Estimates, from a fitted model

Columns: ML-estimated compression modulus [GPa]; ML-estimated Young's modulus [GPa]
ZrTi2GeSeS2 is 102 154
ErS₂Br is 34.7 43.1
CaAl₂P₂O₇ is 69 82
SrS₁.₅Se₀.₅ is 52 67
La₂AlGaO₆ is 172 225
Si₂Se₇ is 13.2 19.4
Mg₀.₃Fe₂.₇O₄ is 183 178
NdCoS₂ is 77 105
GdMo₂Ge₂ is 123 170
Ga₂Si is 68 95
TiFeGeC is 176 213
Zr₀.₇₂Sc₀.₂₈O₁.₉₁₇₄ is 179 233
Mn₀.₉₅Co₀.₀₅ is 128 190
Lu3B5 is 173 335
CsHS₂O₇ (P1̄) is 15.7 20.2
BaSiNiGe₂O₈ is 83 109